V$_{2}$Zn$_{6}$Mo$_{3}$Pt$_{3}$ [C2/m, #12] | ML-r²SCAN | predicted electronic band gap 0.00 eV